Machine-learning estimates, not calculations

We ran ML-estimated DFT-HSE06 on Mg on Zr's site next to interstitial O in monoclinic ZrO2 (P21/c) (remark: shallow levels aren't counted) and found that its (0/−2) charge transition level above the VBM is 1.75 eV.